ML estimates for known or invented materials

Within ML-r²SCAN, Ca1 In15 Sn4 (space group R-3, No. 148) is found to have a colour CIELAB (L*) of 93.6.
NiCoSn4 (space group I4/mcm) was studied in ML-r²SCAN, where its colour CIELAB (L*) equals 80.5.
Nb1 Ti1 Zr1 (space group Imma, No. 74) was studied in ML-r²SCAN, where its colour CIELAB (L*) equals 83.1.
Within ML-r²SCAN, Al6 Ir1 La1 (space group P4/mmm, No. 123) is found to have a colour CIELAB (L*) of 78.1.
Ba2Zn19Cu13Au6 (space group R3m) was studied in ML-r²SCAN, where its colour CIELAB (L*) equals 86.9.
Mg4 Ni3 Ti3 (space group P4/mmm, No. 123) was studied in ML-r²SCAN, where its colour CIELAB (L*) equals 79.9.
Mg7 N5 (space group C2/m, No. 12) was studied in ML-r²SCAN+rVV10, where its colour CIELAB (L*) equals 47.1.
Within ML-r²SCAN, Au1 Cu5 S8 (space group F-43m, No. 216) is found to have a colour CIELAB (L*) of 68.1.
In1 Nd6 Sb4 (space group C2, No. 5) was studied in ML-r²SCAN+rVV10, where its colour CIELAB (L*) equals 68.4.
Ag6 La3 Pd9 Ru3 Ti4 (space group P2_1/m, No. 11) was studied in ML-r²SCAN, where its colour CIELAB (L*) equals 79.0.
Within ML-r²SCAN, Ge2 Pt1 Sc2 (space group C2/m, No. 12) is found to have a colour CIELAB (L*) of 74.8.
Within ML-r²SCAN, Ca1 Er1 Pt1 (space group P6_3/mmc, No. 194) is found to have a colour CIELAB (L*) of 78.4.